Ba4Li2Cu3Ag5O16 (space group C2/m) by ML-r2SCAN+U → G-modulus 28 GPa